Estimates for ideal, clean interfaces

tetragonal NbPd3(001) on a tetragonal CuGaS2(110) substrate
functional: ML-predicted r²SCAN+rVV10
remark: this method failed a lab check: work of separation
work of separation W_sep: 2.27 J/m^2

CsCl-type LiTl(111) on a hexagonal SrPd5(0001) substrate
functional: ML-predicted r²SCAN+rVV10
work of separation W_sep: 2.88 J/m^2

B2 YAg(110) on an α-Ti2Se(100) substrate
functional: ML-predicted r²SCAN+rVV10
work of separation W_sep: 2.25 J/m^2

P21212 Pd7Se4(010) on Pc Ag2ZnSiO4(010)
functional: ML-predicted r²SCAN+rVV10
remark: this method failed a lab check: work of separation
work of separation W_sep: 1.44 J/m^2

cubic LuMg(110) on a hexagonal ZnO(10-10) substrate
functional: ML-predicted r²SCAN+rVV10
remark: this method failed a lab check: work of separation
work of separation W_sep: 3.11 J/m^2

P-3m1 Ag2F(01-11) on I4/mmm HfH2(112)
functional: ML-predicted r²SCAN+rVV10
work of separation W_sep: 2.51 J/m^2

bcc Na(110) on an orthorhombic SrN6(113) substrate
functional: ML-predicted r²SCAN+rVV10
remark: this method failed a lab check: work of separation
work of separation W_sep: 0.38 J/m^2

C15 MgCu2(110) on a cubic V3Si(110) substrate
functional: ML-predicted r²SCAN+rVV10
work of separation W_sep: 4.76 J/m^2

film of Ce(111) on Al-terminated 211 MAX-type Ti2AlN(0001)
functional: ML-predicted r²SCAN+rVV10
remark: this method has passed no lab check, and failed one on pairs that react
work of separation W_sep: 2.53 J/m^2

P-6m2 NbN(10-10) on Pm-3m ZrRu(100)
functional: ML-predicted r²SCAN+rVV10
work of separation W_sep: 4.13 J/m^2

γ′-Cu3Al(100) on a CsCl-type NdZn(100) substrate
functional: ML-predicted r²SCAN+rVV10
work of separation W_sep: 2.46 J/m^2

cubic InP(110) on a tetragonal ZnGeAs2(101) substrate
functional: ML-predicted r²SCAN+rVV10
work of separation W_sep: 0.91 J/m^2

tetragonal Pt3Ge(101) on a hexagonal Ho(0001) substrate
functional: ML-predicted r²SCAN+rVV10
work of separation W_sep: 4.28 J/m^2

film of Ag(001) on Ga2O3(11−20) (corundum type)
functional: ML-predicted r²SCAN+rVV10
remark: this method failed a lab check: a work of adhesion's change between two substrates
work of separation W_sep: 1.09 J/m^2

tetragonal Ni3P(110) on a tetragonal InGaSb2(112) [zincblende (110)] substrate
functional: ML-predicted r²SCAN+rVV10
remark: this method failed a lab check: work of separation
work of separation W_sep: 1.43 J/m^2

pyrochlore Gd2Ti2O7(100) on a tetragonal Ba3SiO5(001) substrate
functional: ML-predicted r²SCAN+rVV10
work of separation W_sep: 1.56 J/m^2